Estimates for ideal, clean interfaces

Crystal	Functional	Work of separation [J/m²]
rhombohedral RbErO2 (0001)/orthorhombic Ag2SO4 (001) stack	ML-estimated r2SCAN+rVV10	0.47
delafossite PtCoO2 (0001)/tetragonal Mo2N (101) stack	ML-estimated r2SCAN+rVV10	6.37